Estimated by a model fitted to DFT

hexagonal BN(0001)/ScN(100) by ML-predicted r2SCAN+rVV10 => work of separation per unit area 0.36 J/m²
Hf2Si(001)/PmPo(100) by ML-predicted r2SCAN+rVV10 => work of separation per unit area 2.25 J/m²
TiSi2(001) (Cmcm)/Nb6C5(021) by ML-predicted r2SCAN+rVV10 => work of separation per unit area 2.87 J/m²
InNbO4(110)/CaSO4(001) by ML-predicted r2SCAN+rVV10 => work of separation per unit area 0.55 J/m²
BP(110)/AlPO4(10-10) by ML-predicted r2SCAN+rVV10 => work of separation per unit area 0.84 J/m²
TiAl(001)/NdZn(111) by ML-predicted r2SCAN+rVV10 => work of separation per unit area 3.19 J/m²
P-421m AgYTe2(001) on Fd-3m Lu2Ti2O7(100) by ML-predicted r2SCAN+rVV10 => work of separation per unit area 1.07 J/m²
ScB2(0001)/ScS(100) by ML-predicted r2SCAN+rVV10 => work of separation per unit area 3.26 J/m²
V(110)/Sc2Si2O7(110) by ML-predicted r2SCAN+rVV10 (remark: this method failed a lab check: work of separation) => work of separation per unit area 1.73 J/m²
P63/mmc Mg(10-10) on Cmcm ScGe2(010) by ML-predicted r2SCAN+rVV10 => work of separation per unit area 1.95 J/m²
Ca(111) on B-ended ReB2(0001) (rhenium diboride structure) by ML-predicted r2SCAN+rVV10 (remark: this method has passed no lab check, and failed one on pairs that react) => interface separation energy 2.74 J/m²
F-43m LiAlSi(110) on Pm-3m RbAu(110) by ML-predicted r2SCAN+rVV10 => work of separation per unit area 0.97 J/m²
Pd3Te2(010)/WC(10-11) by ML-predicted r2SCAN+rVV10 => work of separation per unit area 3.13 J/m²
Tl(0001)/MnTe(0001) by ML-predicted r2SCAN+rVV10 (remark: this method failed a lab check: work of separation) => work of separation per unit area 0.5 J/m²
HoTe(100)/ferroelectric orthorhombic HfO2(110) by ML-predicted r2SCAN+rVV10 (remark: this method failed a lab check: work of separation) => work of separation per unit area 1.28 J/m²
Hf5Te4(110)/Mo2B(101) by ML-predicted r2SCAN+rVV10 => work of separation per unit area 2.71 J/m²
HfRu(110)/CsF(100) by ML-predicted r2SCAN+rVV10 (remark: this method failed a lab check: work of separation) => work of separation per unit area 0.84 J/m²
FeNi(001)/Pd2Ge(11-21) by ML-predicted r2SCAN+rVV10 => work of separation per unit area 3.36 J/m²
TiO(20-1)/SnF3(100) by ML-predicted r2SCAN+rVV10 (remark: this method failed a lab check: work of separation) => work of separation per unit area 2.22 J/m²
Th(100)/CuAl2(110) by ML-predicted r2SCAN+rVV10 => work of separation per unit area 2.58 J/m²
Ga(010)/ZnO(11−20) interface by ML-predicted r2SCAN+rVV10 (remark: this method failed a lab check: a work of adhesion's change between two substrates) => interface separation energy 1.38 J/m²
CuAu(101)/B-terminated ScB2(0001) interface by ML-predicted r2SCAN+rVV10 (remark: this method has passed no lab check, and failed one on pairs that react) => interface separation energy 3.4 J/m²
V3Sn(100)/PdCoO2(01-15) by ML-predicted r2SCAN+rVV10 => work of separation per unit area 4.12 J/m²
Al(111) on NaTaO3(120) (orthorhombic perovskite structure) by ML-predicted r2SCAN+rVV10 (remark: this method failed a lab check: a work of adhesion's change between two substrates) => interface separation energy 0.91 J/m²
Pnnm CrB4(100) on P-421c Pd4Se(100) by ML-predicted r2SCAN+rVV10 => work of separation per unit area 4.52 J/m²
Co2MnSi(111)/NiSi(001) by ML-predicted r2SCAN+rVV10 => work of separation per unit area 4.31 J/m²
V(110)/NiGe(011) interface by ML-predicted r2SCAN+rVV10 (remark: this method has passed no lab check, and failed one on pairs that react) => interface separation energy 3.81 J/m²
SrS(100)/TlF3(010) by ML-predicted r2SCAN+rVV10 => work of separation per unit area 1.14 J/m²
Pm-3m SrHg(110) on P63/mcm Zr5Si3(10-10) by ML-predicted r2SCAN+rVV10 => work of separation per unit area 2.06 J/m²
NbP(101)/KHgF3(110) by ML-predicted r2SCAN+rVV10 (remark: this method failed a lab check: work of separation) => work of separation per unit area 2.46 J/m²
ZrAl3(001)/RbAu(100) by ML-predicted r2SCAN+rVV10 (remark: this method failed a lab check: work of separation) => work of separation per unit area 1.72 J/m²
Ca(100)/FeNi3(100) by ML-predicted r2SCAN+rVV10 => work of separation per unit area 2.48 J/m²